ML-r2SCAN+rVV10 gives Mn2VSb (Fm-3m) a μ_0M of 0.80 T. ML-r2SCAN predicts that cubic ScMgPtZn (F-43m, cubic) has a luminous transmittance of a 10 nm thick film of 56 %.